Approximate values from a learned model for known or invented materials (not calculations):

Ba9Ga2Mo3N14 (space group Cmm2); ML-r2SCAN; average electron effective mass 1.51 m₀
Li$_{2}$ZnSiTe$_{4}$ (space group I-42m); ML-r2SCAN+rVV10; average electron effective mass 0.37 m₀